Learned estimates of DFT results for real and hypothetical materials.

We ran ML-r2SCAN+rVV10 on Cs2ZnBr4 (Pnma) and found that its hole effective mass is 2.03 mₑ.